Estimates for ideal, clean interfaces

| formula | theory | remark | work of separation (WoS) [J m⁻²] |
|---|---|---|---|
| Cu(111)/LuRh2(100) junction | ML-predicted r2SCAN+rVV10 | - | 3.31 |
| V3B2(201)/Ni3S2(10-11) junction | ML-predicted r2SCAN+rVV10 | - | 3.18 |
| Rh(110)/BaSnO3(100) junction | ML-predicted r2SCAN+rVV10 | this method failed a lab check: work of separation | 2.15 |
| CoSi(111)/TiW(100) [bcc (100)] junction | ML-predicted r2SCAN+rVV10 | - | 4.77 |
| I4/mcm Zr2Ni(101) on F-43m NbRuSb(110) | ML-predicted r2SCAN+rVV10 | this method failed a lab check: work of separation | 3.47 |
| Pnma NiSi(011) on C2 Ni5Ge3(110) | ML-predicted r2SCAN+rVV10 | - | 3.14 |
| I222 Ag2BaSnS4(001) on P21 HfZrO4(001) [ferroelectric hafnia (100)] | ML-predicted r2SCAN+rVV10 | - | 0.72 |
| NaAlF4(010)/KrF2(112) junction | ML-predicted r2SCAN+rVV10 | - | 0.2 |
| P63/mmc Dy(10-11) on I4/mmm TiH2(101) | ML-predicted r2SCAN+rVV10 | - | 2.16 |
| Bi2Te3(0001)/Dy2O2Te(103) junction | ML-predicted r2SCAN+rVV10 | - | 0.33 |
| AlP(100)/LiCl(100) junction | ML-predicted r2SCAN+rVV10 | - | 0.47 |
| In(001)/ZnO(10-10) junction | ML-predicted r2SCAN+rVV10 | this method failed a lab check: work of separation | 1.1 |